Cs2Cd3Se4 [Ibam]
functional: ML-r2SCAN+rVV10 and r2SCAN
electron-polaron binding energy E_b: 19 meV

Ce1 Ho3 S6 [P21/m, no. 11]
functional: ML-r2SCAN
electron-polaron binding energy E_b: 62 meV

O6 P2 Ra1 [P-31m, no. 162]
functional: ML-r2SCAN
electron-polaron binding energy E_b: 158 meV

H4 K1 Li1 N2 O6 S2 [P21/c, no. 14]
functional: ML-r2SCAN
electron-polaron binding energy E_b: 165 meV

Ca2 Sb2 Zn1 [Cmc21, no. 36]
functional: ML-r2SCAN+rVV10 and r2SCAN
electron-polaron binding energy E_b: 14 meV

Ge6 N8 Sr1 [Imm2, no. 44]
functional: ML-r2SCAN
electron-polaron binding energy E_b: 125 meV

ScOCl [Pmmn]
functional: ML-r2SCAN+rVV10 and r2SCAN
electron-polaron binding energy E_b: 240 meV

Ag2SnSiS4 [Pmn21]
functional: ML-r2SCAN
electron-polaron binding energy E_b: 38 meV

Er1 Ga9 Ho3 S24 Sc3 [P42/n, no. 86]
functional: ML-r2SCAN
electron-polaron binding energy E_b: 73 meV

Hf3 O12 Pb4 Zr1 [I4mm, no. 107]
functional: ML-r2SCAN
electron-polaron binding energy E_b: 108 meV

La3 O12 Tl4 Y1 [Pm, no. 6]
functional: ML-r2SCAN
electron-polaron binding energy E_b: 86 meV

BiHfSbO6 [P-31c]
functional: ML-r2SCAN
electron-polaron binding energy E_b: 125 meV

Ag6 Se8 Ta1 V1 [P-4m2, no. 115]
functional: ML-r2SCAN
electron-polaron binding energy E_b: 16 meV

At6 Rh1 Sb4 Si3 Te2 [P63/mmc, no. 194]
functional: ML-r2SCAN
electron-polaron binding energy E_b: 8 meV

B2 O6 Ru1 Sr1 [R-3, no. 148]
functional: ML-r2SCAN
electron-polaron binding energy E_b: 202 meV

Cu3 S2 Se2 Ta1 [F-43m, no. 216]
functional: ML-r2SCAN
electron-polaron binding energy E_b: 8 meV